GaP0.75As0.25/GaP interface, pseudomorphic on GaAs(001)
functional: ML-HSE06 + SOC
remark: this method failed a lab check
barrier height for holes going from GaAs0.25P0.75 to GaP: 0.1 eV

GaAs/Ga0.5625In0.4375As interface, pseudomorphic on In0.1875Ga0.8125As(001)
functional: ML-HSE06 + SOC
remark: this method failed a lab check
barrier height for holes going from GaAs to In0.4375Ga0.5625As: 0.0 eV

In0.25Ga0.75As0.25Sb0.75/Al0.0625Ga0.9375Sb on AlAs0.3125Sb0.6875(001)
functional: ML-HSE06 + SOC
remark: this method failed a lab check
barrier height for holes going from In0.25Ga0.75As0.25Sb0.75 to Al0.0625Ga0.9375Sb: -0.1 eV

Hg0.375Cd0.0625Mg0.5625S/In0.1875Al0.75Ga0.0625As interface, pseudomorphic on InP(001)
functional: ML-HSE06 + SOC
remark: this method failed a lab check
barrier height for holes going from Hg0.375Cd0.0625Mg0.5625S to In0.1875Al0.75Ga0.0625As: -1.2 eV

In0.875Al0.0625Ga0.0625As/In0.875Al0.125As0.75Sb0.25 interface, pseudomorphic on GaSb(110)
functional: ML-HSE06 + SOC
remark: this method failed a lab check
barrier height for holes going from In0.875Al0.0625Ga0.0625As to In0.875Al0.125As0.75Sb0.25: -0.2 eV

InSb0.9375P0.0625/Al0.4375In0.5625Sb interface, pseudomorphic on InP(110)
functional: ML-HSE06 + SOC
remark: this method failed a lab check
barrier height for holes going from InP0.0625Sb0.9375 to In0.5625Al0.4375Sb: 0.3 eV

InSb0.25As0.75/In0.25Al0.75As0.375Sb0.625 interface, pseudomorphic on AlSb(001)
functional: ML-HSE06 + SOC
remark: this method failed a lab check
barrier height for holes going from InAs0.75Sb0.25 to In0.25Al0.75As0.375Sb0.625: 0.1 eV

GaSb0.625As0.375/GaAs interface, pseudomorphic on InP(001)
functional: ML-HSE06 + SOC
remark: this method failed a lab check
barrier height for holes going from GaAs0.375Sb0.625 to GaAs: 0.3 eV

In0.8125Ga0.1875As0.6875P0.3125/Al0.25In0.75P interface, pseudomorphic on GaAs(001)
functional: ML-HSE06 + SOC
remark: this method failed a lab check
barrier height for holes going from In0.8125Ga0.1875As0.6875P0.3125 to In0.75Al0.25P: 0.6 eV

ZnSe0.6875S0.3125/In0.375Al0.625As0.4375P0.5625 interface, pseudomorphic on GaAs(001)
functional: ML-HSE06 + SOC
remark: this method failed a lab check
barrier height for holes going from ZnS0.3125Se0.6875 to In0.375Al0.625As0.4375P0.5625: -0.5 eV

In0.3125Al0.4375Ga0.25N/Mg0.0625Cd0.0625Zn0.875O on ZnO(0001)
functional: ML-HSE06 + SOC
remark: this method failed a lab check
barrier height for holes going from In0.3125Al0.4375Ga0.25N to Mg0.0625Cd0.0625Zn0.875O: 0.0 eV

Sn0.09375Si0.90625/In0.0625Ga0.9375P0.6875Sb0.3125 interface, pseudomorphic on Ge(001)
functional: ML-HSE06 + SOC
remark: this method failed a lab check
barrier height for holes going from Si0.90625Sn0.09375 to In0.0625Ga0.9375P0.6875Sb0.3125: -0.1 eV

Ga0.6875In0.3125As/Al0.5625In0.4375As interface, pseudomorphic on InP(001)
functional: ML-HSE06 + SOC
remark: this method failed a lab check
barrier height for holes going from In0.3125Ga0.6875As to In0.4375Al0.5625As: 0.4 eV

ZnSe/In0.4375Al0.5Ga0.0625As0.6875P0.3125 interface, pseudomorphic on GaAs(001)
functional: ML-HSE06 + SOC
remark: this method failed a lab check
barrier height for holes going from ZnSe to In0.4375Al0.5Ga0.0625As0.6875P0.3125: -0.6 eV

Al0.3125In0.6875P/Al0.8125Ga0.1875As0.9375P0.0625 interface, pseudomorphic on GaAs(110)
functional: ML-HSE06 + SOC
remark: this method failed a lab check
barrier height for holes going from In0.6875Al0.3125P to Al0.8125Ga0.1875As0.9375P0.0625: 0.0 eV

Ga0.625In0.375As/GaAs interface, pseudomorphic on Ge(110)
functional: ML-HSE06 + SOC
remark: this method failed a lab check
barrier height for holes going from In0.375Ga0.625As to GaAs: 0.2 eV

Ge0.90625Si0.09375/Ge0.625Si0.375 interface, pseudomorphic on GaAs(001)
functional: ML-HSE06 + SOC
remark: this method failed a lab check
barrier height for holes going from Si0.09375Ge0.90625 to Si0.375Ge0.625: 0.2 eV

InAs/Al0.625Ga0.375As0.4375Sb0.5625 interface, pseudomorphic on InAs(110)
functional: ML-HSE06 + SOC
remark: this method failed a lab check
barrier height for holes going from InAs to Al0.625Ga0.375As0.4375Sb0.5625: -0.2 eV

AlSb0.875As0.125/Cd0.875Mg0.125S0.1875Te0.8125 interface, pseudomorphic on GaSb(110)
functional: ML-HSE06 + SOC
remark: this method failed a lab check
barrier height for holes going from AlAs0.125Sb0.875 to Cd0.875Mg0.125S0.1875Te0.8125: 0.4 eV

Ga0.5Al0.5P/AlP0.875As0.125 interface, pseudomorphic on GaP(001)
functional: ML-HSE06 + SOC
remark: this method failed a lab check
barrier height for holes going from Al0.5Ga0.5P to AlAs0.125P0.875: 0.2 eV

In0.5Al0.4375Ga0.0625As/In0.25Al0.75As0.1875Sb0.8125 on AlAs0.375Sb0.625(001)
functional: ML-HSE06 + SOC
remark: this method failed a lab check
barrier height for holes going from In0.5Al0.4375Ga0.0625As to In0.25Al0.75As0.1875Sb0.8125: -0.6 eV

Al0.75Ga0.25As0.8125P0.1875/GaAs interface, pseudomorphic on GaAs(001)
functional: ML-HSE06 + SOC
remark: this method failed a lab check
barrier height for holes going from Al0.75Ga0.25As0.8125P0.1875 to GaAs: -0.5 eV

Cd0.6875Zn0.3125Se/GaSb interface, pseudomorphic on InP(001)
functional: ML-HSE06 + SOC
remark: this method failed a lab check
barrier height for holes going from Zn0.3125Cd0.6875Se to GaSb: -1.6 eV

Ga0.8125Al0.1875Sb/Ga0.5Al0.5Sb interface, pseudomorphic on InP(110)
functional: ML-HSE06 + SOC
remark: this method failed a lab check
barrier height for holes going from Al0.1875Ga0.8125Sb to Al0.5Ga0.5Sb: 0.1 eV

In0.5Al0.1875Ga0.3125As/Al0.75Ga0.25As0.5625Sb0.4375 interface, pseudomorphic on InP(001)
functional: ML-HSE06 + SOC
remark: this method failed a lab check
barrier height for holes going from In0.5Al0.1875Ga0.3125As to Al0.75Ga0.25As0.5625Sb0.4375: -0.1 eV

Si/Si0.46875Ge0.40625Sn0.125 on Ge(110)
functional: ML-HSE06 + SOC
remark: this method failed a lab check
barrier height for holes going from Si to Si0.46875Ge0.40625Sn0.125: -0.4 eV

Ga0.875In0.125Sb/Ga0.5625In0.4375As interface, pseudomorphic on In0.5Al0.5Sb(110)
functional: ML-HSE06 + SOC
remark: this method failed a lab check
barrier height for holes going from In0.125Ga0.875Sb to In0.4375Ga0.5625As: 0.3 eV

MgSe0.4375S0.5625/Ge0.46875Si0.53125 interface, pseudomorphic on Si(001)
functional: ML-HSE06 + SOC
remark: this method failed a lab check
barrier height for holes going from MgS0.5625Se0.4375 to Si0.53125Ge0.46875: -2.0 eV

Ga0.9375Al0.0625N/Al0.6875In0.3125N interface, pseudomorphic on GaN(10−10)
functional: ML-HSE06 + SOC
remark: this method failed a lab check
barrier height for holes going from Al0.0625Ga0.9375N to In0.3125Al0.6875N: 0.0 eV

Ge0.96875Sn0.03125/Si0.0625Ge0.875Sn0.0625 on GaAs(001)
functional: ML-HSE06 + SOC
remark: this method failed a lab check
barrier height for holes going from Ge0.96875Sn0.03125 to Si0.0625Ge0.875Sn0.0625: 0.0 eV

In0.25Ga0.75P/In0.1875Al0.8125As0.3125P0.6875 on GaAs(001)
functional: ML-HSE06 + SOC
remark: this method failed a lab check
barrier height for holes going from In0.25Ga0.75P to In0.1875Al0.8125As0.3125P0.6875: 0.3 eV

GaAs/Al0.625Ga0.375As0.375P0.625 interface, pseudomorphic on In0.5Ga0.5P(001)
functional: ML-HSE06 + SOC
remark: this method failed a lab check
barrier height for holes going from GaAs to Al0.625Ga0.375As0.375P0.625: 0.5 eV